Machine-learning estimates, not calculations

[surrogate HSE06] m-hafnium oxide, defect pair of a N interstitial and a Be interstitial (N_i–Be_i) (remark: shallow levels aren't counted): (+1/−1) defect level below the bottom of the conduction band = 2.59 eV